Machine-learning estimates, not calculations

surrogate r2SCAN+rVV10 predicts that Pm-3m TlCl(110) on P63mc AlN(11-20) has an interface separation energy of 0.66 J m⁻².

surrogate r2SCAN+rVV10 predicts that W(100) (Pm3̄n) grown on cubic HfB₁₂(110) has an interface separation energy of 6.06 J m⁻².

surrogate r2SCAN+rVV10 predicts that cubic Ta₃Al₂C(100) grown on rhombohedral B(011̄2) (remark: this method failed a lab check: work of separation) has an interface separation energy of 4.36 J m⁻².

surrogate r2SCAN+rVV10 predicts that tetragonal MoO₂(001) grown on orthorhombic Bi₂GeO₅(100) (remark: this method failed a lab check: work of separation) has an interface separation energy of 1.67 J m⁻².

surrogate r2SCAN+rVV10 predicts that trigonal La₂O₃(0001) grown on hexagonal MnTe(101̄2) has an interface separation energy of 0.86 J m⁻².

surrogate r2SCAN+rVV10 gives Fm-3m Co(111) on Pca21 CoAsS(100) (remark: this method failed a lab check: work of separation) an interface separation energy of 2.3 J m⁻².

surrogate r2SCAN+rVV10 predicts that Fm-3m Ir(111) on Fm-3m Li3Sb(100) (remark: this method failed a lab check: work of separation) has an interface separation energy of 2.34 J m⁻².

surrogate r2SCAN+rVV10 predicts that cubic LiF(100) grown on tetragonal BiOCl(001) has an interface separation energy of 0.21 J m⁻².

surrogate r2SCAN+rVV10 gives rhombohedral Bi(0001) grown on cubic TaN(100) an interface separation energy of 0.82 J m⁻².

surrogate r2SCAN+rVV10 predicts that cubic NdPt₂(111) grown on cubic ZrW₂(111) has an interface separation energy of 5.03 J m⁻².

surrogate r2SCAN+rVV10 predicts that orthorhombic Ru₂Si(100) grown on hexagonal WC(101̄0) has an interface separation energy of 5.03 J m⁻².

surrogate r2SCAN+rVV10 predicts that Fm-3m SrO(100) on I-42m Cu2WS4(001) has an interface separation energy of 0.36 J m⁻².

surrogate r2SCAN+rVV10 gives R-3m YOF(0001) on C2/m Lu2Si2O7(110) an interface separation energy of 1.22 J m⁻².

surrogate r2SCAN+rVV10 gives an Ag(001) coating on CeO₂(110) (remark: this method failed a lab check: a work of adhesion's change between two substrates) a work of interfacial separation per unit area of 0.94 J m⁻².

surrogate r2SCAN+rVV10 predicts that orthorhombic AlGaN₂(010) [wurtzite (10-10)] grown on tetragonal LuVO₄(110) has an interface separation energy of 1.32 J m⁻².

surrogate r2SCAN+rVV10 predicts that cubic PaAs(100) grown on orthorhombic CoGe₂(110) has an interface separation energy of 2.76 J m⁻².

surrogate r2SCAN+rVV10 gives orthorhombic Nb₃B₄(001) grown on orthorhombic BaAu₂P₄(001) (remark: this method failed a lab check: work of separation) an interface separation energy of 3.25 J m⁻².

surrogate r2SCAN+rVV10 predicts that orthorhombic SiSe₂(010) grown on tetragonal Ba₃In₂O₆(001) has an interface separation energy of 0.25 J m⁻².

surrogate r2SCAN+rVV10 predicts that cubic NbC(100) grown on hexagonal Ni₃N(0001) has an interface separation energy of 3.47 J m⁻².

surrogate r2SCAN+rVV10 gives cubic Co₂MnSi(110) grown on tetragonal LaOF(101) (remark: this method failed a lab check: work of separation) an interface separation energy of 0.88 J m⁻².

surrogate r2SCAN+rVV10 gives cubic GaAs(110) grown on orthorhombic CaNb₂O₄(100) an interface separation energy of 0.96 J m⁻².

surrogate r2SCAN+rVV10 gives tetragonal MoO₂(100) grown on triclinic In₄Sn₃O₁₂(001) (remark: this method failed a lab check: work of separation) an interface separation energy of 1.88 J m⁻².

surrogate r2SCAN+rVV10 predicts that tetragonal RuO₂(100) grown on cubic Cr(110) has an interface separation energy of 4.76 J m⁻².

surrogate r2SCAN+rVV10 predicts that Fmmm Cs2P3(001) on P41212 TeO2(100) has an interface separation energy of 0.57 J m⁻².

surrogate r2SCAN+rVV10 gives trigonal Sc₂C(011̄1) grown on hexagonal Ho(0001) an interface separation energy of 2.39 J m⁻².

surrogate r2SCAN+rVV10 gives cubic YNi₂(110) grown on cubic ScSb(100) an interface separation energy of 2.32 J m⁻².

surrogate r2SCAN+rVV10 predicts that monoclinic Sr₂B₂O₅(100) grown on cubic ZnS(110) has an interface separation energy of 0.71 J m⁻².

surrogate r2SCAN+rVV10 predicts that I-42d CaGeN2(110) on R-3m Sb2Te3(0001) has an interface separation energy of 0.39 J m⁻².

surrogate r2SCAN+rVV10 gives cubic PtAl(110) grown on cubic Bi₁₂SiO₂₀(110) (remark: this method failed a lab check: work of separation) an interface separation energy of 2.16 J m⁻².

surrogate r2SCAN+rVV10 predicts that cubic YNi₂(111) grown on cubic YZn(100) has an interface separation energy of 3.2 J m⁻².

surrogate r2SCAN+rVV10 predicts that cubic LaRu₂(111) grown on cubic NbIr₃(100) has an interface separation energy of 3.7 J m⁻².

surrogate r2SCAN+rVV10 gives tetragonal MgF₂(100) grown on monoclinic HgCdO₂(111̄) an interface separation energy of 0.56 J m⁻².